Approximate values from a learned model for materials that may not exist.

| Formula | Symmetry | System | Theory | Remark | Acceptor ionization energy (0/-) [eV] |
|---|---|---|---|---|---|
| Li5SbO5 | C2/m | W on Sb's site | ML-r²SCAN with HSE06 band edges | further charges may be stable | 4.68 |
| BaB4Se7 | Pmn21 | Se-on-Ba antisite defect | ML-HSE06 hybrid DFT | further charges may be stable | 1.57 |
| BiB2O4F | P32 | F self-interstitial | ML-r²SCAN with HSE06 band edges | further charges may be stable | 1.53 |
| ordered InAs0.75P0.25 | Pmm2 | substitutional Ni on the In site | ML-HSE06 hybrid DFT | further charges may be stable | 0.13 |
| Ba3BN3 | P4/mmm | Ag on Ba's site | ML-DD-RSH-CAM | further charges may be stable | 0.45 |
| AgAl2PSe2 | I-4m2 | substitutional Mg on the Al site | ML-HSE06 hybrid DFT | further charges may be stable | 0.19 |
| SiS2 | I-42d | substitutional N on the S site | ML-HSE06 hybrid DFT | further charges may be stable | 1.02 |
| garnet-type Ca3Zn3Te2O12 | - | substitutional Ba on the O site | ML-HSE06 hybrid DFT | further charges may be stable | 3.82 |
| YNiSb | F-43m | substitutional Sn on the Sb site | ML-HSE06 hybrid DFT | further charges may be stable | 0.02 |
| Cu2CdGeTe2Se2 | C2 | Li on Cd's site | ML-HSE06 hybrid DFT | further charges may be stable | 0.04 |
| Ca2TiSnSi2O10 | P-1 | Si vacancy | ML-HSE06 hybrid DFT | further charges may be stable | 2.21 |
| KB3N2H12 | Cmcm | N self-interstitial | ML-HSE06 hybrid DFT | further charges may be stable | 4.01 |
| AgRhSnS3 | P212121 | Mg on Sn's site | ML-r²SCAN with HSE06 band edges | further charges may be stable | 0.56 |
| BaWO2F4 | P2/c | W-site vacancy | ML-r²SCAN+rVV10 with HSE06 band edges | further charges may be stable | 2.81 |
| RbMgHF2 | P4/mmm | H-site vacancy | ML-r²SCAN with HSE06 band edges | further charges may be stable | 5.25 |
| GaFeSi4O11 | P-1 | interstitial Ga | ML-r²SCAN+rVV10 with HSE06 band edges | further charges may be stable | 4.38 |